These notes report only estimates from a machine-learned model of what the named methods would give, not calculations or measurements. Some random noise has been added.

If ML-estimated r2SCAN is used for S at a site normally held by Si sitting between the Ca2N film and the Si(111) surface (remark: an idealized interface), the resulting bulk-to-interface transfer energy (dopant energy at the best interface site minus that in the semiconductor) is -2.6 eV.
With the ML-estimated r2SCAN functional, the interfacial segregation energy (energy at the preferred interface site, taking the semiconductor interior as zero) for YC2 on Ge(111) with one B atom in place of a host Ge atom at the interface (remark: an idealized interface) works out to -0.6 eV.
Within the ML-estimated r2SCAN approximation, the segregation energy (dopant energy at the best interface site minus that inside the semiconductor) for an interface between ScRu and Si(001) containing a single S atom replacing Si (remark: an idealized interface) takes the value -2.35 eV.
The bulk-to-interface transfer energy (dopant energy at the best interface site minus that in the semiconductor) obtained with ML-estimated r2SCAN for Sn on the Ge sublattice at the boundary between Ge(001) and a film of Mg (hcp) (remark: an idealized interface) is -0.2 eV.
Going by ML-estimated r2SCAN, the segregation energy (dopant energy at the best interface site minus that inside the semiconductor) for N on a host lattice site placed at the Ti5Ge3-on-Ge(001) interface (remark: an idealized interface) should be about -3.3 eV.
At the ML-estimated r2SCAN level, the best-site segregation energy (interface minus semiconductor interior) for a single As atom replacing Si at the interface between CaGe and Si(001) (remark: an idealized interface) is -1.6 eV.
The predicted dopant segregation energy for a substitutional As atom at the Ti2Pd/Ge(111) interface (remark: an idealized interface), using ML-estimated r2SCAN, is about -1.4 eV.
For the bulk-to-interface segregation energy for a substitutional As atom in the interfacial region of ZrC/Si(110) (remark: an idealized interface), the ML-estimated r2SCAN value is -0.9 eV.
